Surrogate-model predictions

| Crystal | Method | Remark | Work of separation [J/m2] |
|---|---|---|---|
| Cu6Sn5 (001)/ZrSi (010) interface | surrogate r²SCAN+rVV10 | - | 2.11 |
| SrMg2Sb2 (0001)/TlSe (100) interface | surrogate r²SCAN+rVV10 | - | 0.56 |
| Cmcm HfTe5(010) on Fm-3m K2PdCl6(111) | surrogate r²SCAN+rVV10 | this method failed a lab check: work of separation | 0.2 |
| P6/mmm YGa2(10-11) on P6/mmm YCo5(10-10) | surrogate r²SCAN+rVV10 | - | 3.33 |